Compound & Space group & Theory & Result \\
\hline
CaHg2ZnTe4 & P63cm & ML-HSE06 hybrid DFT & estimated band gap 1.23 eV \\
NiTlP$_{3}$O$_{9}$ & R3 & ML-r2SCAN+U & mean electron effective mass 20.3 electron masses \\
(102)-oriented LiTi$_{3}$S surface & Pnma & ML-r2SCAN meta-GGA & work function 3.42 eV \\
(011)-oriented AlAsBO$_{4}$ surface & Imma & ML-r2SCAN meta-GGA & ionization potential 5.70 eV \\